Crystal & Symmetry & Case & Theory & Work function [eV] \\
\hline
La3Au & Cmcm & (001) surface & ML-DFT-r2SCAN & 2.85 \\
tetragonal As2 Hf1 Sc1 (100) surface & No. 123 & - & ML-r2SCAN+rVV10 & 3.77 \\
cubic Cs4 F12 K1 Zn3 (100) surface & No. 229 & - & ML-r2SCAN+D4 & 5.74 \\
cubic Ca1 Sn4 Sr1 (100) surface & No. 216 & - & ML-DFT-r2SCAN & 3.52 \\